compound	space group	theory	result
V3GdO9	C222_1, No. 20	ML-r²SCAN	splitting between the lowest and second-lowest conduction bands 0.04 eV
Pd4MgZr3	R-3m, No. 166	ML-r²SCAN	smallest intraband plasma frequency 3.81 eV